compound  theory  remark  hole barrier from the first layer into the second [eV]
β-Ga2O3/β-Ga1.75Al0.25O3 heterostructure, coherently strained to (−201)-oriented β-AlGaO3  an ML model of a dielectric-dependent hybrid+SOC  this method failed a lab check  0.03
Pb0.5Ca0.5TiO3/SrSnO3 heterostructure, coherently strained to (001)-oriented PbSnO3  an ML model of a dielectric-dependent hybrid+SOC  this method failed a lab check  1.83
β-Al1.25In0.5Ga0.25O3/β-Al1.5In0.25Ga0.25O3 on β-Ga2O3(001)  an ML model of a dielectric-dependent hybrid+SOC  this method failed a lab check  0.18
AgNbO3/Na0.5K0.5NbO3 heterostructure, coherently strained to (001)-oriented PrScO3  an ML model of a dielectric-dependent hybrid+SOC  this method failed a lab check  0.58
LaGaO3/Sr0.5Pb0.5TiO3 on La0.5Y0.5ScO3(001)  an ML model of a dielectric-dependent hybrid+SOC  this method failed a lab check  -0.96
PbGeO3/SrSn0.5Ti0.5O3 on PrScO3(001)  an ML model of a dielectric-dependent hybrid+SOC  this method failed a lab check  1.06
LaLu0.5Al0.5O3/BiY0.5Al0.5O3 heterostructure, coherently strained to (001)-oriented LaScO3  an ML model of a dielectric-dependent hybrid+SOC  this method failed a lab check  -0.39
SrTi0.5Hf0.5O3/K0.5Ag0.5Ta0.25Sb0.75O3 heterostructure, coherently strained to (001)-oriented K0.5Na0.5Ta0.25Nb0.75O3  an ML model of a dielectric-dependent hybrid+SOC  this method failed a lab check  -0.20